Predictions of a model fitted to DFT for possibly hypothetical materials (not simulated directly)

MgCuCl4 (Pca21, no. 29) was studied in ML-r2SCAN+rVV10, where its hole effective mass equals 7 m0.

Within ML-r2SCAN meta-GGA, SnV4Te4Se4 (F-43m, no. 216) is found to have a hole effective mass of 4 m0.

Within ML-r2SCAN+rVV10, RbNaB2Cl8 (Pmmn, no. 59) is found to have a hole effective mass of 6 m0.

Within ML-r2SCAN meta-GGA, TmMoO4Br (C2/m, no. 12) is found to have a hole effective mass of 1.1 m0.

Within ML-r2SCAN, averaged at 300 K, over all directions, CuTaO3 (Pnma, no. 62) is found to have an avg. mh* of 6 m0.

Rb2Ag2HfS4 (P21, no. 4) was studied in ML-r2SCAN+rVV10, where its hole effective mass equals 1.4 m0.

Within ML-r2SCAN meta-GGA, TiIn2Fe2Bi8F14 (C2/m, no. 12) is found to have a hole effective mass of 3.2 m0.

RaW3O10 (P21/c) was studied in ML-r2SCAN meta-GGA, where its hole effective mass equals 5 m0.

Cs2Rb2LiSeCl7 (P-1, no. 2) was studied in ML-r2SCAN+rVV10, where its hole effective mass equals 13 m0.

BaB2Se4 (Cccm, no. 66) was studied in ML-r2SCAN meta-GGA, where its hole effective mass equals 0.8 m0.

Within ML-r2SCAN meta-GGA, RbK3Ta4O12 (Im-3m, no. 229) is found to have a hole effective mass of 2.2 m0.

Within an ML model of a calculation of effective masses (r2SCAN on HSE06's structure, without spin-orbit coupling), Hf3GeO8 (I-42m, no. 121) is found to have an avg. mh* of 2.6 m0.

Ga12O17 (P63/mmc, no. 194) was studied in ML-r2SCAN meta-GGA, where its hole effective mass equals 4 m0.

Ba2Y2Mg5As4O20 (P63/m, no. 176) was studied in ML-r2SCAN meta-GGA, where its hole effective mass equals 6 m0.

Rb2K2OCl2 (I4/mmm, no. 139) was studied in ML-r2SCAN meta-GGA, where its hole effective mass equals 1.7 m0.

ErMoW7S18 (Cm, no. 8) was studied in ML-r2SCAN+rVV10, where its hole effective mass equals 1.3 m0.